{"formula": "Au7Pd5Ag4V", "sg": "No. 12", "xc": "ML-r2SCAN meta-GGA", "ρλ product along the best axis [×10⁻¹⁶ Ω m²]": 16.4}